- Sc2Fe3Ga4 in Cmce, (120) surface: ML-r²SCAN H adsorption energy (r2SCAN) -0.74 eV
- Te3TcO8 in C2/m: ML-r2SCAN+U G-modulus 33.0 GPa